Vanadium substituting for Co in LiHf2Co2CuSn2 (C2) was studied in ML-r²SCAN with HSE06 band edges (remark: further charges may be stable), where its (0/-) acceptor level above the valence band equals 0.51 eV.
The (321) surface plane of Sr4P2Te (I-42d) was studied in ML-r²SCAN+rVV10, where its E_surf equals 0.81 J m⁻².
Ti10CrHN7 (R-3m) was studied in ML-r2SCAN, where its estimated energy gap equals 0.00 eV.
Within ML-r²SCAN+rVV10, the (001) surface of Ir5Ge4S14 (P-1) is found to have an electron work function of 5.68 eV.
An isolated Au solute atom in A15 columbium was studied in ML-r2SCAN, where its enthalpy of dissolution of the solute from its elemental form equals -0.97 eV.
Within ML-HSE06 with spin–orbit coupling, the In0.625Al0.25Ga0.125As–In0.25Al0.75As0.5Sb0.5 heterointerface grown on InP(001) (remark: this method failed a lab check) is found to have a VBO (first layer − the second layer) of -0.29 eV.
Within ML-r²SCAN+rVV10, amorphous Ag66Ga34 oxide (remark: a learned potential made the glass) is found to have a density (d) of 6.68 g cm⁻³.
The (151) surface plane of Rb2Al2Si3O10 (Fdd2) was studied in ML-r²SCAN+rVV10, where its E_surf equals 1.30 J m⁻².
Within an ML model of the study of adsorption in HSE06+D4 (starting from r²SCAN's structures), the (21-31) surface plane of Y3ScO6 (R-3) is found to have an E_ads(F) from HSE06+D4 of -0.77 eV.
a largely disordered ZnTi gate on amorphous Al2O3, with 2 O/nm² at the interface was studied in ML-r2SCAN (remark: a learned potential made the glass; this method failed a lab check), where its effective metal work function equals 3.84 eV.
K3AgI2F2 (P1) was studied in ML-r2SCAN, where its modulus of elasticity in shear equals 8.4 GPa.
AlAs/GaAs0.75P0.25 on GaAs(001) was studied in ML-HSE06 with spin–orbit coupling (remark: this method failed a lab check), where its CBO (second layer − the first layer) equals 0.05 eV.
Mg3SSe2 (Cmc21) (temperature: 300) was studied in ML-r2SCAN, where its isotopically pure average lattice thermal conductivity at 300 K (r2SCAN, BTE) equals 12.6 W/(m·K).
Within ML-r²SCAN+rVV10, Mg2NF(101) (I41/amd) with a ZrH2(101) (I4/mmm) overlayer (remark: this method failed a lab check) is found to have a W_sep of 0.94 J m⁻².
Within ML-PBEsol, Ca2MgPd2 (Immm) is found to have a B_0 of 60 GPa.
Within ML-r2SCAN, FeCo2BeSi2 (Cmmm) is found to have a ΔH_f of -0.33 eV atom⁻¹.
GdCoO3 (Pnma) was studied in ML-r²SCAN+U, where its estimated energy gap equals 1.70 eV.
a Hf(10-10) contact to single-layer WSSe (S side down) was studied in ML-r²SCAN+rVV10, where its unrelaxed W_sep equals 3.25 J m⁻².
Within ML-HSE06, Sr11P10 (I4/mmm) is found to have an estimated energy gap of 1.11 eV.
Mg on Sc's site in ScBO3 (R-3c) was studied in ML-DD-RSH-CAM (remark: further charges may be stable), where its (0/-) acceptor level above the valence band equals 1.96 eV.
The (10-2) surface of Ge2MoO6 (C2/c) was studied in ML-r²SCAN+U, where its E_surf equals 0.72 J m⁻².
CsRbYF5 (P4/mmm) was studied in ML-r2SCAN, where its static dielectric constant ε_0 equals 7.2.
Ba vacancy in Ba2RhNpS6 (C2/m) (in the growth that favours it most) was studied in ML-r²SCAN+rVV10 with HSE06 band edges (remark: further charges may be stable), where its formation energy with the Fermi level at midgap equals 1.78 eV.
Fm-3m Au(100) on P-4m2 Ga2AsP(001) [zincblende (100)] was studied in ML-r²SCAN+rVV10 with HSE06 band edges (remark: this method failed a lab check), where its n-type SBH equals 1.22 eV.
Within ML-r2SCAN, Ta2Ti2MoPd (I4cm) is found to have a B_0 of 186 GPa.
Within an ML model of a dielectric-dependent hybrid with spin–orbit coupling, the β-AlInxGa1−xO3 (x = 0.25)–β-Al1.5In0.25Ga0.25O3 heterointerface grown on β-Al0.25Ga1.75O3(−201) (remark: this method failed a lab check) is found to have a VBO (first layer − the second layer) of 0.14 eV.
Within ML-r2SCAN, La2PdSn4 (Amm2) is found to have a modulus of elasticity in shear of 33.1 GPa.
a-Sc0.6Si0.4O1.7 was studied in ML-r2SCAN (remark: a learned potential made the glass), where its estimated E_gap (incl. tail states) equals 4.27 eV.
Within ML-r²SCAN+rVV10 with HSE06 band edges, Cr on V's site in V2O5 (Pmmn) (in the growth that favours it most) (remark: further charges may be stable) is found to have a formation energy with the Fermi level at midgap of 0.89 eV.
Within ML-r2SCAN, the (10-1) surface plane of Ni4RhCu7 (P-1) is found to have a H adsorption energy (r2SCAN) of -0.61 eV.
Hf3VIr12 (P4/mmm) was studied in ML-r2SCAN, where its modulus of elasticity in shear equals 190 GPa.
Within ML-RPBE, the (0001) surface plane of Pd2TaBa (P-6m2) is found to have an energy of adsorption of CO (GGA-RPBE) of -0.93 eV.